1. Lu3KGeTe7 (Pcca), at 300 K: ML-r²SCAN+rVV10 lattice thermal conductivity without isotope scattering 0.7 W/(m K)
2. MgTiO3 (R-3, no. 148), point defect Sc_Mg: ML-DD-RSH-CAM (remark: further charges may be stable) charge-state transition level (+1/0) referenced to the VBM 5.1 eV
3. Ba2ZnFe2F14 (Pc): ML-r2SCAN meta-GGA (remark: without LO-TO splitting) highest phonon wavenumber at q = 0 (without LO–TO splitting) 640 cm-1
4. monolayer InSe supported on Pb(111): ML-r²SCAN+rVV10 work of adhesion W_adh for rigid separation 0.4 J/m²
5. amorphous Ge65Hf19Y16 oxide: ML-r2SCAN meta-GGA (remark: a learned potential made the glass) low-frequency dielectric constant 11
6. PdSi contact on 4H-SiC(000-1): ML-r²SCAN with HSE06 band edges (remark: this method failed a lab check) n-type barrier height 1.7 eV
7. monolayer HfS2 on TiTe2: ML-r²SCAN+rVV10 with HSE06 band edges (remark: this method failed a lab check) n-type barrier height 0.3 eV
8. Tl2NiO4 (Ima2), neutral Ni vacancy, Ni-rich: ML-r2SCAN meta-GGA E_form 3.6 eV